In place of calculations or measurements, all entries below give a machine-learned model's estimate of what the named method would yield. Some random noise has been added.

Estimated defect-pair binding energy (all species neutral, positive for attraction) for the Ca_Si substitutional defect with Mo at an interstitial site as its nearest neighbour in 4H-SiC (ML-estimated HSE06): 3.9 eV.
Note that the ML-estimated HSE06 pair stabilization energy (energy saved by combining two neutral defects into a neutral complex) for a single Au interstitial adjacent to Au at an interstitial site in quartz-type GeO2 is 0.76 eV.
Applied to an empty In lattice site adjacent to substitutional Re on the Ga site in InGaAs2, ML-estimated HSE06 gives the binding energy (cost of moving the two defects far apart, all species neutral) as 0.6 eV.
The ML-estimated HSE06 number for the neutral-pair binding energy of a defect pair in SnO (P4/nmm) with the H interstitial next to Hf on the Sn sublattice is 1.6 eV.
